{"formula": "amorphous SiO₂–HfO₂ dielectric stack incorporating a layer of Ga–Sr–O with cation fractions of 75% Ga and 25% Sr", "xc": "ML-r2SCAN", "remark": "a learned potential made the glass; this method failed a lab check; the HfO2 is largely crystalline", "ΔVt [V]": -0.32}
{"formula": "amorphous SiO₂–HfO₂ dielectric stack incorporating a layer of Rb–W–O with cation fractions of 75% Rb and 25% W", "xc": "ML-r2SCAN", "remark": "a learned potential made the glass; this method failed a lab check; the HfO2 is largely crystalline", "ΔVt [V]": -1.63}
{"formula": "amorphous SiO₂–HfO₂ dielectric stack incorporating a layer of Pm–Y–O with cation fractions of 50% Pm and 50% Y", "xc": "ML-r2SCAN", "remark": "a learned potential made the glass; this method failed a lab check; the HfO2 is largely crystalline", "ΔVt [V]": -0.48}
{"formula": "amorphous SiO₂–HfO₂ dielectric stack incorporating a layer of Al–Ba–O with cation fractions of 50% Al and 50% Ba", "xc": "ML-r2SCAN", "remark": "a learned potential made the glass; this method failed a lab check; the HfO2 is largely crystalline", "ΔVt [V]": -0.74}
{"formula": "amorphous SiO₂–HfO₂ dielectric stack incorporating a layer of Eu–Mo–O with cation fractions of 75% Eu and 25% Mo", "xc": "ML-r2SCAN", "remark": "a learned potential made the glass; this method failed a lab check; the HfO2 is largely crystalline", "ΔVt [V]": -0.33}
{"formula": "amorphous SiO2/HfO2 with an oxide layer of 75% Ac and 25% Ga", "xc": "ML-r2SCAN", "remark": "a learned potential made the glass; this method failed a lab check; the HfO2 is largely crystalline", "ΔVt [V]": -0.50}
{"formula": "amorphous SiO2/HfO2 with an oxide layer of 50% B and 50% Bi", "xc": "ML-r2SCAN", "remark": "a learned potential made the glass; this method failed a lab check; the HfO2 is largely crystalline", "ΔVt [V]": -0.60}
{"formula": "amorphous SiO₂–HfO₂ dielectric stack incorporating a layer of Ga–Sc–O with cation fractions of 50% Ga and 50% Sc", "xc": "ML-r2SCAN", "remark": "a learned potential made the glass; this method failed a lab check; the HfO2 is largely crystalline", "ΔVt [V]": -0.03}
{"formula": "amorphous SiO₂–HfO₂ dielectric stack incorporating a layer of Po–V–O with cation fractions of 50% Po and 50% V", "xc": "ML-r2SCAN", "remark": "a learned potential made the glass; this method failed a lab check; the HfO2 is largely crystalline", "ΔVt [V]": -0.79}
{"formula": "amorphous SiO2/HfO2 with an oxide layer of 50% Be and 50% Ge", "xc": "ML-r2SCAN", "remark": "a learned potential made the glass; this method failed a lab check; the HfO2 is largely crystalline", "ΔVt [V]": 0.09}
{"formula": "amorphous SiO₂–HfO₂ dielectric stack incorporating a layer of Ce–Pr–O with cation fractions of 75% Ce and 25% Pr", "xc": "ML-r2SCAN", "remark": "a learned potential made the glass; this method failed a lab check; the HfO2 is largely crystalline", "ΔVt [V]": -0.50}
{"formula": "amorphous SiO2/HfO2 with an oxide layer of 50% Al and 50% Sc", "xc": "ML-r2SCAN", "remark": "a learned potential made the glass; this method failed a lab check; the HfO2 is largely crystalline", "ΔVt [V]": -0.02}
{"formula": "amorphous SiO₂–HfO₂ dielectric stack incorporating a layer of Ce–Po–O with cation fractions of 50% Ce and 50% Po", "xc": "ML-r2SCAN", "remark": "a learned potential made the glass; this method failed a lab check; the HfO2 is largely crystalline", "ΔVt [V]": -0.71}
{"formula": "amorphous SiO₂/HfO₂ with a mixed-oxide dipole layer (50% Ge, 50% Ca, 10.9×10¹⁴ cations/cm²)", "xc": "ML-r2SCAN", "remark": "a learned potential made the glass; this method failed a lab check; the HfO2 is largely crystalline", "ΔVt [V]": -0.47}
{"formula": "amorphous SiO2/HfO2 with an oxide layer of 75% Ba and 25% Pm", "xc": "ML-r2SCAN", "remark": "a learned potential made the glass; this method failed a lab check; the HfO2 is largely crystalline", "ΔVt [V]": -1.19}
{"formula": "amorphous SiO₂–HfO₂ dielectric stack incorporating a layer of Lu–Ti–O with cation fractions of 50% Lu and 50% Ti", "xc": "ML-r2SCAN", "remark": "a learned potential made the glass; this method failed a lab check; the HfO2 is largely crystalline", "ΔVt [V]": -0.09}
{"formula": "amorphous SiO2/HfO2 with an oxide layer of 50% Ce and 50% Ra, at 3.6×10¹⁴ cations/cm²", "xc": "ML-r2SCAN", "remark": "a learned potential made the glass; this method failed a lab check; the HfO2 is largely crystalline", "ΔVt [V]": -0.74}
{"formula": "amorphous SiO₂–HfO₂ dielectric stack incorporating a layer of Nd–Be–O with cation fractions of 75% Nd and 25% Be", "xc": "ML-r2SCAN", "remark": "a learned potential made the glass; this method failed a lab check; the HfO2 is largely crystalline", "ΔVt [V]": -0.46}
{"formula": "amorphous SiO₂/HfO₂ with a mixed-oxide dipole layer (50% Gd, 50% Sc, 3.6×10¹⁴ cations/cm²)", "xc": "ML-r2SCAN", "remark": "a learned potential made the glass; this method failed a lab check; the HfO2 is largely crystalline", "ΔVt [V]": -0.30}
{"formula": "amorphous SiO2/HfO2 with an oxide layer of 50% Be and 50% Ta, at 10.9×10¹⁴ cations/cm²", "xc": "ML-r2SCAN", "remark": "a learned potential made the glass; this method failed a lab check; the HfO2 is largely crystalline", "ΔVt [V]": 0.02}
{"formula": "ScO_x-inserted amorphous SiO₂/HfO₂ at a cation dose of 3.6×10¹⁴ cm⁻²", "xc": "ML-r2SCAN", "remark": "a learned potential made the glass; this method failed a lab check; the HfO2 is largely crystalline", "ΔVt [V]": -0.12}
{"formula": "amorphous SiO2/HfO2 with an oxide layer of Na", "xc": "ML-r2SCAN", "remark": "a learned potential made the glass; this method failed a lab check; the HfO2 is largely crystalline", "ΔVt [V]": -1.63}
{"formula": "UO_x-inserted amorphous SiO₂/HfO₂ at a cation dose of 10.9×10¹⁴ cm⁻²", "xc": "ML-r2SCAN", "remark": "a learned potential made the glass; this method failed a lab check; the HfO2 is largely crystalline", "ΔVt [V]": -0.26}
{"formula": "amorphous SiO₂–HfO₂ dielectric stack incorporating a layer of Tm–V–O with cation fractions of 50% Tm and 50% V", "xc": "ML-r2SCAN", "remark": "a learned potential made the glass; this method failed a lab check; the HfO2 is largely crystalline", "ΔVt [V]": -0.14}